In2AsP (001) with a Ni4B3 overlayer
functional: ML-r²SCAN with HSE06 band edges
remark: this method failed a lab check
electron injection barrier: 0.0 eV

CaZr3Rh3O8 (space group P2_12_12)
functional: ML-DFT (r2SCAN)
E_form: -2.6 eV atom⁻¹

BeCoAlO4 (space group Pnma)
functional: ML-DFT (r2SCAN)
shear modulus μ: 163 GPa

Li4ScSbO6 (space group Cmcm)
functional: ML-DFT (r2SCAN)
B0: 108 GPa

Hf (space group P6/mmm), dilute Se solute
functional: ML-DFT (r2SCAN)
E_sol relative to the pure solute element: -0.4 eV

amorphous La0.8Sc0.2O1.09N0.27 on monolayer MoS2
functional: ML-r²SCAN with hybrid band edges
remark: a learned potential made the glass; this method failed a lab check
conduction band offset (La0.8Sc0.2O1.09N0.27 relative to MoS2): 2.7 eV

Bi2MgMnO6 (space group P21/c), (10-1) surface
functional: ML-DFT (r2SCAN)
surface energy γ: 1.0 J/m^2

ZnBe2Te3 (space group Cmc2_1)
functional: ML-hybrid DFT (HSE06)
electronic contribution to the dielectric constant: 7.0

Ba2Ge3O8 (space group Pmm2)
functional: ML-r²SCAN0
static dielectric constant κ: 9

ZrBi (space group C2)
functional: ML-DFT (r2SCAN)
B0: 88 GPa

TiAl (101) on ZnGa2O4 (001)
functional: ML-r²SCAN+rVV10 with HSE06 band edges
electron injection barrier: 0.3 eV

Eu3IrC4 (space group C2/m)
functional: ML-DFT (r2SCAN)
predicted E_gap: 0.0 eV